Neural-network predictions for known or invented materials (not calculations):

- HfSe₂(0001) (P3̄m1)/GaAs(110) (F4̄3m) interface: ML-r²SCAN+rVV10 (remark: this method failed a lab check) work of separation (WoS) 0.23 J m⁻²